Properties predicted by machine learning for known or invented materials:

Within ML-r²SCAN, the interface between PdTa and a-HfSiO4 (remark: a learned potential made the glass) is found to have an unrelaxed W_sep of 1.2 J/m². the interface between Os3Ta and a-Al2O3, with 2 interfacial O atoms per nm² was studied in ML-r²SCAN (remark: a learned potential made the glass), where its unrelaxed W_sep equals 2.2 J/m². Within ML-r²SCAN, crystalline HfNbN2 on amorphous SiO2 (remark: a learned potential made the glass) is found to have an unrelaxed W_sep of 0.5 J/m². Within ML-r²SCAN, the interface between AgFe and a-Al2O3 (remark: a learned potential made the glass) is found to have an unrelaxed W_sep of 0.5 J/m². Within ML-r²SCAN, IrRe on amorphous Al2O3 with 4.5 O/nm² between them (remark: a learned potential made the glass) is found to have an unrelaxed W_sep of 1.8 J/m². largely disordered NiZr on amorphous HfO2 with 4.5 O/nm² between them was studied in ML-r²SCAN (remark: a learned potential made the glass), where its unrelaxed W_sep equals 3.9 J/m². Within ML-r²SCAN, the interface between V3Zr and a-SiO2 (remark: a learned potential made the glass) is found to have an unrelaxed W_sep of 2.7 J/m². Within ML-r²SCAN, the interface between crystalline IrW and a-SiO2 (remark: a learned potential made the glass) is found to have an unrelaxed W_sep of 1.4 J/m². the interface between PdSb and a-ZrO2 was studied in ML-r²SCAN (remark: a learned potential made the glass), where its unrelaxed W_sep equals 0.2 J/m². Within ML-r²SCAN, the interface between crystalline WRu and a-HfO2, with 2 interfacial O atoms per nm² (remark: a learned potential made the glass) is found to have an unrelaxed W_sep of 2.8 J/m². the interface between crystalline Ru3Ti and a-HfSiO4, with 7 interfacial O atoms per nm² was studied in ML-r²SCAN (remark: a learned potential made the glass), where its unrelaxed W_sep equals 1.8 J/m². the interface between BaSb and a-HfO2 was studied in ML-r²SCAN (remark: a learned potential made the glass), where its unrelaxed W_sep equals 1.7 J/m². Within ML-r²SCAN, the interface between Ta3Sn and a-SiO2 (remark: a learned potential made the glass) is found to have an unrelaxed W_sep of 0.5 J/m². the interface between Rh3La and a-HfO2 was studied in ML-r²SCAN (remark: a learned potential made the glass), where its unrelaxed W_sep equals 2.6 J/m². Within ML-r²SCAN, the interface between AuHf and a-SiO2 (remark: a learned potential made the glass) is found to have an unrelaxed W_sep of 1.5 J/m². largely disordered Ni3Zr on amorphous HfO2 with 7 O/nm² between them was studied in ML-r²SCAN (remark: a learned potential made the glass), where its unrelaxed W_sep equals 3.6 J/m².